Neural-network predictions (not calculations).

According to ML-HSE06, In₆SnTe₁₀(20-1) [C2] (from the bulk band edges) has a valence band maximum below the vacuum level of 5.42 eV.

According to ML-r²SCAN+U and HSE06, Rb₂LiFe₂GeF₁₃ [Immm] has an ε(0) of 7.5.

At the ML-r²SCAN with HSE06 band edges level, an Er-on-As substitution in VRuAs [F-43m] (remark: further charges may be stable; 4f levels left out) shows an ε(0/+) − Ev of 0.39 eV.

At the ML-HSE06 level, LiSiH₃ [C2/m] shows a predicted bandgap of 3.05 eV.